Crystal & Symmetry & Functional & Hole eff. mass [mₑ] \\
\hline
Cs2HgSnS4 & P-1 & ML-r2SCAN+rVV10 & 2.77 \\